Calculated results with some random noise added

## wurtzite AlN in P63mc, S on N's site next to Ti on Al's site
approximate HSE results
binding energy Eb (energy released on pairing) for EF at the CBM: 1.25 eV